Q: What does ML-r2SCAN + SOC give for Pb2CdTeO6 (P21/c)?
A: The valence-band spin splitting is 0.00 meV.

Task: estimate the ML-r2SCAN + SOC result for BaMoO4 (Pnma).
Answer: valence-band spin splitting 0.00 meV